Within ML-r2SCAN+rVV10, magnesium tetrachloroaluminate (P3m1) is found to have a mh* of 6.8 m₀. Within ML-r²SCAN, CaTiO3 (P21) is found to have a mh* of 3.3 m₀.